{"formula": "Lu2Cu2O2SeS", "sg": "P4mm", "xc": "ML-DFT (r2SCAN)", "hole mass [m_e]": 0.95}
{"formula": "PdMo2O6", "sg": "P-1, #2", "xc": "ML-r2SCAN+U", "hole mass [m_e]": 2.09}
{"formula": "RbSeO3F", "sg": "P-1", "xc": "ML-DFT (r2SCAN)", "hole mass [m_e]": 17.0}
{"formula": "PbSn6GeS8", "sg": "Pca21", "xc": "ML-r2SCAN+rVV10", "hole mass [m_e]": 0.52}
{"formula": "SrMg4O5", "sg": "C2/m", "xc": "ML-DFT (r2SCAN)", "hole mass [m_e]": 1.84}
{"formula": "Pb3Bi2Te2S4", "sg": "P4/mmm, #123", "xc": "ML-r2SCAN+rVV10", "hole mass [m_e]": 0.201}
{"formula": "Bi3AsPbO8", "sg": "C2/m, #12", "xc": "ML-DFT (r2SCAN)", "hole mass [m_e]": 2.35}
{"formula": "NaAg2AcF8", "sg": "I422, #97", "xc": "ML-DFT (r2SCAN)", "hole mass [m_e]": 22.0}
{"formula": "ordered PuZn0.25Hg0.75P2O8", "sg": "P-1, #2", "xc": "ML-DFT (r2SCAN)", "hole mass [m_e]": 14.6}
{"formula": "Cs3TlW2O8", "sg": "P63, #173", "xc": "ML-r2SCAN+rVV10", "hole mass [m_e]": 4.8}
{"formula": "CrGe6SbSe12", "sg": "P-1, #2", "xc": "ML-r2SCAN+rVV10", "hole mass [m_e]": 1.60}
{"formula": "La2W3O12", "sg": "C2/c, #15", "xc": "ML-DFT (r2SCAN)", "hole mass [m_e]": 6.7}
{"formula": "HfSnSe3", "sg": "Pnma, #62", "xc": "ML-r2SCAN+rVV10", "hole mass [m_e]": 0.70}
{"formula": "C13H13NO4", "sg": "C2, #5", "xc": "ML-r2SCAN+rVV10", "hole mass [m_e]": 9.0}
{"formula": "C28H34CdN6O10", "sg": "P-1, #2", "xc": "ML-r2SCAN+rVV10", "hole mass [m_e]": 12.7}
{"formula": "Ba5GeTe6", "sg": "C2/m, #12", "xc": "ML-r2SCAN+rVV10", "hole mass [m_e]": 2.88}